These calculated values have been blurred a little, so none is exact

wurtzite ZnO, migration of the F<sub>O</sub>–V<sub>O</sub> pair, +1 charge state / approximate DFT (r2SCAN) / (0 0 1) in-plane migration barrier 1.9 eV
rutile TiO<sub>2</sub>, Ag<sub>i</sub> migration, +2 charge state, unpaired electrons: 1 / approximate DFT (r2SCAN) (remark: The test that the top is a first-order saddle didn't settle) / migration energy barrier along the [0 0 1] direction 0.55 eV